crystal, functional, remark, work of separation [J/m²]
"cubic NbO(100)/tetragonal SrMoO4(101) interface, lattice match 2", ML-r2SCAN+rVV10, this method failed a lab check, 1.56